Cs1 Hf1 Rb1 Te3 (space group P-1); ML-r²SCAN+rVV10; energy separation between the two highest valence bands 0.08 eV
Cs2 Ge1 O1 Se2 (space group C2/m); ML-r²SCAN+rVV10; energy separation between the two highest valence bands 0.01 eV
Cs5GaAg3PdF15 (space group Pm); ML-DFT-r2SCAN; energy separation between the two highest valence bands 0.05 eV
C28H16Cu2FeN12 (space group P-1); ML-r²SCAN+rVV10; energy separation between the two highest valence bands 0.03 eV
C11H14O2S (space group P21); ML-r²SCAN+rVV10; energy separation between the two highest valence bands 0.00 eV
K9 Nb1 O5 Pt4 S20 (space group P2); ML-r²SCAN+rVV10; energy separation between the two highest valence bands 0.00 eV
Ga3 N20 O56 Tc1 (space group I-4); ML-r²SCAN+rVV10; energy separation between the two highest valence bands 0.04 eV
C13H20Cl2O5 (space group P1); ML-r²SCAN+rVV10; energy separation between the two highest valence bands 0.13 eV
Ho1 P1 Se6 W1 (space group Pnnm); ML-DFT-r2SCAN; energy separation between the two highest valence bands 0.00 eV
Bi1 Ce1 K2 S4 (space group Imma); ML-r²SCAN+rVV10; energy separation between the two highest valence bands 1.09 eV
Ce3 Lu4 O4 S8 (space group P-1); ML-DFT-r2SCAN; energy separation between the two highest valence bands 0.10 eV
Ba3 Cd1 Sr2 Te6 (space group C2/m); ML-r²SCAN+rVV10; energy separation between the two highest valence bands 0.01 eV